Estimates from a network trained on simulations for possibly hypothetical materials (not first-principles results)

SrGe4ZnIn2 (P-6c2, No. 188)
functional: ML-DFT (r2SCAN)
estimated band-gap energy: 0.00 eV

beryllium diphosphide (P4_32_12, No. 96), beryllium-site vacancy (VBe)
functional: ML-hybrid DFT (HSE06)
remark: further charges may be stable
(0/-) CTL above the VBM: 0.77 eV

tetragonal BaTiO3(100) with a Ni3Sn4(20-1) overlayer, lattice match 2
functional: ML-r2SCAN+rVV10
remark: this method failed a lab check
W_sep: 1.14 J/m²

GeSn (12.5% Sn)/SiGe (78.125% Ge), strained to ZnSe0.75Te0.25 (110)
functional: ML-HSE06+SOC
remark: this method failed a lab check
valence band offset ΔEv (positive if lower in Si0.21875Ge0.78125): 0.20 eV